Estimates from a network trained on simulations for materials that may not exist:

Calculations on the BaGa/a-ZrO<sub>2</sub> interface with ML-r²SCAN (remark: a learned potential made the glass) yield a W<sub>sep</sub> (unrelaxed) of 2.39 J m⁻².
With an ML model of the study of a defect (r2SCAN, against HSE06's band edges), we obtain for manganese in an interstitial position in cubic In<sub>3</sub>GaO<sub>6</sub> (Ia-3) (remark: further charges may be stable) a defect formation energy at mid-gap under the most favorable growth conditions of -0.40 eV.
Calculations on HfAu6Zn6 (P6/mmm) with ML-r²SCAN yield a plasma energy of 4.59 eV.
With ML-HSE06, we obtain for oxygen-site chlorine in orthorhombic Ti<sub>3</sub>Sn<sub>7</sub>O<sub>20</sub> (Cmmm) (remark: further charges may be stable) a donor level (0/+1) above E<sub>v</sub> of 3.20 eV.
With ML-r2SCAN+rVV10, we obtain for a Bi(0001)/baddeleyite-structured ZrO<sub>2</sub>(001) stack (remark: this method failed a lab check) an ideal work of separation of 0.41 J m⁻².
With ML-r²SCAN, we obtain for trigonal Ba<sub>2</sub>Zn<sub>2</sub>O<sub>2</sub>TeSe (P3m1) (at 300 kelvin) a k<sub>L</sub> (no isotope scattering) of 3.14 W/mK.
Calculations on a (021)-oriented surface of triclinic KPuO<sub>2</sub>(AsO<sub>4</sub>) (P-1) (from the bulk band edges) with ML-HSE06 yield an ionization potential (IP) of 8.09 eV.
With ML-r²SCAN, we obtain for cubic Ba<sub>2</sub>InVO<sub>6</sub> (Fm-3m) a bulk modulus B<sub>0</sub> of 159 GPa.